Estimates for ideal, clean interfaces

surrogate r2SCAN+rVV10 gives a film of Ta2N(10-10) on AgYTe2(001) (remark: this method failed a lab check: work of separation) a work of separation of 1.77 J/m².
surrogate r2SCAN+rVV10 gives Pnnm PtO2(100) on Fm-3m CsH(100) a work of separation of 1.53 J/m².
surrogate r2SCAN+rVV10 predicts that a film of Pt(100) on NdScO3(100) (remark: this method failed a lab check: work of separation) has a work of separation of 2.09 J/m².
surrogate r2SCAN+rVV10 predicts that Fm-3m CoO(100) on Fm-3m LiI(100) has a work of separation of 0.39 J/m².
surrogate r2SCAN+rVV10 gives a film of Mo3Ga(110) on Nb3Si2(110) a work of separation of 5.28 J/m².
surrogate r2SCAN+rVV10 gives a film of CaSb2O6(10-12) on GeAsSe(001) a work of separation of 0.34 J/m².
surrogate r2SCAN+rVV10 predicts that a film of FeSn(10-10) on bcc W(100) has a work of separation of 3.6 J/m².
surrogate r2SCAN+rVV10 gives a film of Pt(100) on Ru7B3(10-10) a work of separation of 4.42 J/m².
surrogate r2SCAN+rVV10 gives a film of CaMg2As2(0001) on Na3As(0001) a work of separation of 0.64 J/m².
surrogate r2SCAN+rVV10 predicts that a film of ScSi(001) on Ti5Si3(10-10) has a work of separation of 2.97 J/m².
surrogate r2SCAN+rVV10 gives a film of MoP2(010) on SrSi6N8(010) (remark: this method failed a lab check: work of separation) a work of separation of 1.2 J/m².
surrogate r2SCAN+rVV10 gives a film of LaPd3(100) on Li2AgSb(100) (remark: this method failed a lab check: work of separation) a work of separation of 2.2 J/m².
surrogate r2SCAN+rVV10 gives a film of Hf3Ge2(100) on TiRu(111) a work of separation of 4.52 J/m².
surrogate r2SCAN+rVV10 gives Cmcm Zr3AlN(021) on F-43m InP(110) (remark: this method failed a lab check: work of separation) a work of separation of 2.52 J/m².
surrogate r2SCAN+rVV10 predicts that a film of NiBr2(0001) on RbLuS2(10-14) has a work of separation of 0.29 J/m².
surrogate r2SCAN+rVV10 predicts that Pm-3m TbHg(111) on Im-3m Cs(111) has a work of separation of 0.75 J/m².